CuAu(101) on a CuAl2-type Ta2Si(112) substrate by ML-r2SCAN+rVV10 (remark: this method failed a lab check) -> work of separation 3.28 J m-2
Sb(0001) on Ti2N(101) (anti-rutile structure) by ML-r2SCAN+rVV10 (remark: this method failed a lab check) -> work of separation 1.94 J m-2
Mg(0001) on a rhombohedral trifluoride-type AlF3(11−20) substrate by ML-r2SCAN+rVV10 (remark: this method failed a lab check) -> work of separation 0.37 J m-2
CuPd(110) on BaO(001) (rock salt structure) by ML-r2SCAN+rVV10 (remark: this method failed a lab check) -> work of separation 1.08 J m-2
Ni(111) on a M′-fergusonite-type YTaO4(010) substrate by ML-r2SCAN+rVV10 (remark: this method failed a lab check) -> work of separation 0.92 J m-2
Tl(0001) on LaScO3(100) (orthorhombic perovskite structure) by ML-r2SCAN+rVV10 (remark: this method failed a lab check) -> work of separation 0.60 J m-2
Ir(111) on a spinel-type MgGa2O4(001) substrate by ML-r2SCAN+rVV10 (remark: this method failed a lab check) -> work of separation 1.03 J m-2
CoAl(110) on an A-type sesquioxide-type La2O3(0001) substrate by ML-r2SCAN+rVV10 (remark: this method failed a lab check) -> work of separation 1.18 J m-2
Li(110) on RhSi(001) (FeSi structure) by ML-r2SCAN+rVV10 (remark: this method failed a lab check) -> work of separation 2.33 J m-2
Na(110) on Y-ended YB2(11−21) (aluminium diboride structure) by ML-r2SCAN+rVV10 (remark: this method failed a lab check) -> work of separation 0.87 J m-2
Ir(111) on a K2NiF4-type Sr2TiO4(001) substrate by ML-r2SCAN+rVV10 (remark: this method failed a lab check) -> work of separation 1.04 J m-2
Zn(0001) on a Ti-terminated 211 MAX-type Ti2AlC(0001) substrate by ML-r2SCAN+rVV10 (remark: this method failed a lab check) -> work of separation 3.52 J m-2
Au(001) on a scheelite-type SrMoO4(112) substrate by ML-r2SCAN+rVV10 (remark: this method failed a lab check) -> work of separation 0.57 J m-2
CuPd(110) on a Si3N4(0001) (β-silicon nitride type) substrate by ML-r2SCAN+rVV10 (remark: this method failed a lab check) -> work of separation 2.05 J m-2
Tl(0001) on a β-YF3-type YF3(111) substrate by ML-r2SCAN+rVV10 (remark: this method failed a lab check) -> work of separation 0.35 J m-2
Ni(001) on a FeB-type ZrSi(210) substrate by ML-r2SCAN+rVV10 (remark: this method failed a lab check) -> work of separation 4.08 J m-2
Ni(111) on a rock salt-type VC(001) substrate by ML-r2SCAN+rVV10 (remark: this method failed a lab check) -> work of separation 3.37 J m-2
Rh(111) on a ζ-Fe2N-type W2C(101) substrate by ML-r2SCAN+rVV10 (remark: this method failed a lab check) -> work of separation 4.65 J m-2
K(110) on a scheelite-type CaWO4(001) substrate by ML-r2SCAN+rVV10 (remark: this method failed a lab check) -> work of separation 0.40 J m-2
Cu(111) on a ThH2-type Pt2Si(112) substrate by ML-r2SCAN+rVV10 (remark: this method failed a lab check) -> work of separation 3.17 J m-2
Mo(110) on a monazite-type LaPO4(010) substrate by ML-r2SCAN+rVV10 (remark: this method failed a lab check) -> work of separation 0.89 J m-2
Ir(001) on a scheelite-type BaWO4(101) substrate by ML-r2SCAN+rVV10 (remark: this method failed a lab check) -> work of separation 0.77 J m-2
Rh(001) on a C-terminated tungsten carbide-type MoC(0001) substrate by ML-r2SCAN+rVV10 (remark: this method failed a lab check) -> work of separation 6.28 J m-2
Li(110) on W-ended W2B(001) (CuAl2 structure) by ML-r2SCAN+rVV10 (remark: this method failed a lab check) -> work of separation 2.38 J m-2